monoclinic ordered NiSi0.8Ge0.2(1 0 0) surface in C2/m | ML-RPBE | RPBE ΔE_ads(*Cl) -0.73 eV
NbPd6Ag5 in Cmmm | ML-r²SCAN | formation energy from the elements -0.18 eV/atom
orthorhombic Ga4ScGe2 in Cmc21 | ML-r²SCAN | formation energy from the elements -0.19 eV/atom
a-Si0.7Sc0.3O1.04N0.54 | ML-r²SCAN with HSE06's shift (remark: a learned potential made the glass; this method failed a lab check) | estimated Tauc band gap 4.66 eV
tetragonal GdZn2LiS4 in I-42m | ML-r²SCAN+rVV10 | formation energy from the elements -1.46 eV/atom
monoclinic Sn2AlBe2As9N2(1 0 0) surface in P21/m, from the bulk band edges | ML-HSE06 | ionization potential 4.80 eV
monoclinic TlCs2PBr6 in C2 | ML-r²SCAN+rVV10 | hole eff. mass 0.309 m_e
tetragonal Pd33Se4 in P4/mmm | ML-r²SCAN | modulus of rigidity 34.7 GPa